# Properties predicted by machine learning

a-Al2Si2O7/ML WSe2 heterojunction
functional: ML-r2SCAN with hybrid band edges
remark: a learned potential made the glass; this method failed a lab check
electron barrier: 1.73 eV

a-Ca0.9Hf0.1O1.1/GaN heterojunction
functional: ML-r2SCAN with hybrid band edges
remark: a learned potential made the glass; this method failed a lab check
electron barrier: 1.15 eV

a-Ca2La2O5/ML MoSe2 heterojunction
functional: ML-r2SCAN with hybrid band edges
remark: a learned potential made the glass; this method failed a lab check
electron barrier: 3.16 eV

a-Y0.9Si0.1O1.55/In2AsP heterojunction
functional: ML-r2SCAN with hybrid band edges
remark: a learned potential made the glass; this method failed a lab check
electron barrier: 2.97 eV

a-Ta0.7Si0.3O2.35/3C-SiC heterojunction
functional: ML-r2SCAN with hybrid band edges
remark: a learned potential made the glass; this method failed a lab check
electron barrier: 1.59 eV

a-Sc0.6Tb0.4O1.5/ML MoSe2 heterojunction
functional: ML-r2SCAN with hybrid band edges
remark: a learned potential made the glass; this method failed a lab check; 4f levels left out
electron barrier: 2.81 eV

a-Ta0.7Lu0.3O2.2/GaAs heterojunction
functional: ML-r2SCAN with hybrid band edges
remark: a learned potential made the glass; this method failed a lab check
electron barrier: 1.47 eV

a-Ta0.8Si0.2O2.4/InAs heterojunction
functional: ML-r2SCAN with hybrid band edges
remark: a learned potential made the glass; this method failed a lab check
electron barrier: 2.71 eV

a-Ti0.6Ta0.4O1.89N0.21/InGaAs2 heterojunction
functional: ML-r2SCAN with hybrid band edges
remark: a learned potential made the glass; this method failed a lab check
electron barrier: 1.49 eV

a-Ga0.8Y0.2O1.5/4H-SiC heterojunction
functional: ML-r2SCAN with hybrid band edges
remark: a learned potential made the glass; this method failed a lab check
electron barrier: -0.69 eV

a-Al0.6Zr0.4O1.03N0.44/GaN heterojunction
functional: ML-r2SCAN with hybrid band edges
remark: a learned potential made the glass; this method failed a lab check
electron barrier: 1.33 eV

a-Ba0.7Nb0.3O1.45/GaN heterojunction
functional: ML-r2SCAN with hybrid band edges
remark: a learned potential made the glass; this method failed a lab check
electron barrier: 1.47 eV

a-Al0.6Mg0.4O1.9/GaN heterojunction
functional: ML-r2SCAN with hybrid band edges
remark: a learned potential made the glass; this method failed a lab check
electron barrier: 2.47 eV

a-Nb2O5/GaSb heterojunction
functional: ML-r2SCAN with hybrid band edges
remark: a learned potential made the glass; this method failed a lab check
electron barrier: 0.67 eV

a-CaO/ML MoTe2 heterojunction
functional: ML-r2SCAN with hybrid band edges
remark: a learned potential made the glass; this method failed a lab check
electron barrier: 2.49 eV

a-Sn0.6Ti0.4O2/InGaAs2 heterojunction
functional: ML-r2SCAN with hybrid band edges
remark: a learned potential made the glass; this method failed a lab check
electron barrier: 0.82 eV